Estimates for ideal, clean interfaces

formula  theory  remark  result
P63/mmc Mg(10-11) on R-3m BaTiF6(01-12)  ML-estimated r2SCAN+rVV10  this method failed a lab check: work of separation  separation work 0.8 J m-2
PdCu₃(100)/Ta₂GaC(0001)  ML-estimated r2SCAN+rVV10  -  separation work 4.82 J m-2
VSi₂(0001) (C40 type)/Al₃Sc(111) interface  ML-estimated r2SCAN+rVV10  this method has passed no lab check, and failed one on pairs that react  ideal work of separation (W_sep) 2.85 J m-2
P4/mmm FePd(101) on Pnnm PtO2(100)  ML-estimated r2SCAN+rVV10  this method failed a lab check: work of separation  separation work 3.82 J m-2
TaIr₃(100)/MgS(100)  ML-estimated r2SCAN+rVV10  this method failed a lab check: work of separation  separation work 1.73 J m-2
PtSi(100)/NbB(001)  ML-estimated r2SCAN+rVV10  -  separation work 3.73 J m-2
Pm-3m TlCl(100) on P-43m Cu3TaS4(100)  ML-estimated r2SCAN+rVV10  -  separation work 0.6 J m-2
Zr₅Te₄(110)/MgTe(11-20)  ML-estimated r2SCAN+rVV10  this method failed a lab check: work of separation  separation work 0.37 J m-2
TiSi₂(010) [Cmcm]/TaP(103)  ML-estimated r2SCAN+rVV10  -  separation work 2.92 J m-2
Tc(0001)/ThN(100)  ML-estimated r2SCAN+rVV10  -  separation work 2.86 J m-2
K(110)/AgTcO₄(001)  ML-estimated r2SCAN+rVV10  this method failed a lab check: work of separation  separation work 1.32 J m-2
FePt(001)/Cr₂AlC(0001)  ML-estimated r2SCAN+rVV10  -  separation work 5.92 J m-2